Predictions of a model fitted to DFT for possibly hypothetical materials (not first-principles results)

Compound; Space group; Functional; Remark; Result
Ti₃AgPt₂In₂Al; Amm2; ML-r2SCAN; probably metallic, and in good metals electrons carry most of the heat; minimum lattice thermal conductivity 0.791 W/(m K)
ZrNbSb₆; P4/mmm; ML-r2SCAN; -; Young's modulus 130 GPa
PrCoSb2; P4/nmm; ML-r2SCAN; 4f moments left out; lead of parallel spins over the best other order -16 meV per magnetic atom
hexagonal ZrB₂(112̄0)/monoclinic SrAl₄O₇(001); -; ML-r²SCAN+rVV10 with HSE06 band edges; this method failed a lab check; hole barrier 3.91 eV